Estimates for ideal, clean interfaces

surrogate r2SCAN+rVV10 run on cubic YH2(110)/orthorhombic Pd2B(010) junction finished: work per unit area to separate the interface into two free surfaces = 2.42 J m-2
surrogate r2SCAN+rVV10 run on orthorhombic Sr2PdO3(001)/rhombohedral Sb2TeSe2(0001) junction finished: work per unit area to separate the interface into two free surfaces = 0.44 J m-2
surrogate r2SCAN+rVV10 run on hexagonal WS2(0001)/CdSb-type ZnAs(010) junction finished: work per unit area to separate the interface into two free surfaces = 0.28 J m-2
surrogate r2SCAN+rVV10 run on FeB-type ZrGe(001)/tetragonal AlInP2(112) [zincblende (110)] junction (remark: this method failed a lab check: work of separation) finished: work per unit area to separate the interface into two free surfaces = 1.32 J m-2
surrogate r2SCAN+rVV10 run on hexagonal Ta3AlC2(0001)/cubic TaC(100) junction finished: work per unit area to separate the interface into two free surfaces = 3.91 J m-2
surrogate r2SCAN+rVV10 run on MoSi2-type TaNi2(001)/cubic AlAs(110) junction (remark: this method failed a lab check: work of separation) finished: work per unit area to separate the interface into two free surfaces = 2.84 J m-2
surrogate r2SCAN+rVV10 run on B2 TiTc(100)/cubic LaSe(100) junction finished: work per unit area to separate the interface into two free surfaces = 2.45 J m-2
surrogate r2SCAN+rVV10 run on CsCl-type LiTl(110)/SiC(110) [F-43m] junction (remark: this method failed a lab check: work of separation) finished: work per unit area to separate the interface into two free surfaces = 1.74 J m-2
surrogate r2SCAN+rVV10 run on hexagonal YGa2(10-11)/rhombohedral PtTe(0001) junction finished: work per unit area to separate the interface into two free surfaces = 1.11 J m-2
surrogate r2SCAN+rVV10 run on MAX-phase Zr2InN(0001)/rhombohedral Ni3S2(10-11) junction finished: work per unit area to separate the interface into two free surfaces = 3.87 J m-2
surrogate r2SCAN+rVV10 run on orthorhombic NiSi(011)/tetragonal NbAs(001) junction finished: work per unit area to separate the interface into two free surfaces = 4.09 J m-2
surrogate r2SCAN+rVV10 run on NaCl-type ThGe(100)/orthorhombic Pt2Ge3(100) junction finished: work per unit area to separate the interface into two free surfaces = 2.49 J m-2
surrogate r2SCAN+rVV10 run on cubic PdCu3(100)/tetragonal Nb3Si2(110) junction finished: work per unit area to separate the interface into two free surfaces = 3.88 J m-2
surrogate r2SCAN+rVV10 run on hexagonal Ti(10-11)/rhombohedral LaAlO3(10-14) junction (remark: this method failed a lab check: work of separation) finished: work per unit area to separate the interface into two free surfaces = 2.42 J m-2
surrogate r2SCAN+rVV10 run on hexagonal Ru7B3(11-20)/cubic Mg2Sn(110) junction (remark: this method failed a lab check: work of separation) finished: work per unit area to separate the interface into two free surfaces = 3.18 J m-2
surrogate r2SCAN+rVV10 run on Immm LiC(101) on P21/c TaON(111) finished: work per unit area to separate the interface into two free surfaces = 0.64 J m-2